Q: What does ML-r²SCAN give for the (Sn_Ba + Ba_Sn) defect complex in Ba7CdSn12O32 (Cm) (charge: 0)?
A: The E_f (close antisite pair) is 3.10 eV.

Task: estimate the ML-r²SCAN result for the (Ge_Ca + Ca_Ge) defect complex in Ca5Ge3 (I4/mcm) (charge: 0).
Answer: E_f (close antisite pair) 3.61 eV